Estimates, from a fitted model

Table. ML-estimated band-gap energy [eV].
Cs4Na9(SbO3)4 3.5
Ag2GeMgSe4 1.9
Ni0.05Mg0.95Cl2 5.1
Ti2SN2 1.6
Sr3Mn3O10 2.4
In0.5Ag1.5Se2.2 0.9
CN0.97O0.03 4.2
LaV2BiO8 2.6
AuGaS2 2.3
Mg1.07Ga1.79Y0.15O4 5.3
Cs4Si2Te5 2.2
Bi0.6Sb1.4Se2.73S0.27 1.0
Ag2Se4Zn3 1.8
MgAl2Te3.6Se0.4 (Fd-3m) 2.4
Fe6WO12 (R-3, rhombohedral) 1.9
KCuHfSe3 1.1
Ag2CdGeSe4 1.4
Cs0.2Li0.8Cl 8.5
WBi2I2O11 3.1
K4(ZrS5)3 2.4
Be3N1.33Bi0.67 0.79
CsMgCr4BiSe9 0.64
Mn0.1Tl2V1.9P2O9 2.0
NaSeNO2 4.2
Ba2Y0.2Sc0.8GaTe5 1.0
Zn0.96Hg0.04Te 2.0
Sr1.95Ca0.05NiWO6 3.2
Lu0.23Ho0.77VO4 (I41/amd, tetragonal) 3.7
HgICl 3.1
RbMn0.01Cd0.99Cl3 5.0
SnNCl (R-3m, rhombohedral) 2.5
Ta4Ag2Sn2PdO15 2.9